1L-HfSe2 contacted by Ir(111); ML-r²SCAN+rVV10 with HSE06 band edges (remark: this method failed a lab check); Ec − EF at the interface 0.43 eV
Zr6Tc5Au(105) surface [Immm, #71]; ML-r²SCAN; WF 4.18 eV
yttrium in aluminum at 850 K; ML-r²SCAN; free energy of grain boundary segregation -0.90 eV
a-Ti–Ta–Si–O (15.6 at.% Ti, 9.5 at.% Ta, 6.7 at.% Si and 68.3 at.% O); ML-r²SCAN (remark: a learned potential made the glass); ε(0) 16.7
SiGe/amorphous Hf0.7Si0.3O2 interface; ML-r²SCAN with hybrid band edges (remark: a learned potential made the glass; this method failed a lab check); conduction band offset (Hf0.7Si0.3O2 minus SiGe) 2.35 eV
1L-PtS2 contacted by NiSi2(110); ML-r²SCAN+rVV10; work of adhesion W_adh for rigid separation 0.51 J/m²
P63/mmc Nb2GaC(0001) grown on P-4m2 InGaAs2(001) [zincblende (100)]; ML-r²SCAN+rVV10 (remark: this method failed a lab check); ideal work of separation (W_sep) 2.99 J/m²
1L-WS2 contacted by NbS2; ML-r²SCAN+rVV10; work of adhesion W_adh for rigid separation 0.32 J/m²
1L-MoS2/amorphous SrO interface; ML-r²SCAN with hybrid band edges (remark: a learned potential made the glass; this method failed a lab check); conduction band offset (SrO minus MoS2) 2.73 eV
Hg2SiS4 [I-4, #82]; ML-HSE06+D3; predicted energy gap 2.28 eV
C14H16CdN2O6 [P21/c], C and H on each other's sites, charge: 0; ML-r²SCAN; ΔE for site exchange of a nearby atom pair 1.25 eV
AlSb(001) with a Rh3Te2 overlayer; ML-r²SCAN; specific interface energy γi -0.16 J/m²
I4/mmm In(101) grown on Pnma YFeO3(110); ML-r²SCAN+rVV10 (remark: this method failed a lab check); ideal work of separation (W_sep) 0.93 J/m²
Na3SrTaO5 [P-1, #2]; ML-r²SCAN; effective hole mass 9.2 mₑ
palladium in aluminum at 850 K; ML-r²SCAN; free energy of grain boundary segregation -0.37 eV
a-La–Hf–O (32.6 at.% La, 6.2 at.% Hf and 61.2 at.% O); ML-r²SCAN+rVV10 (remark: a learned potential made the glass); density 6.71 g/cm3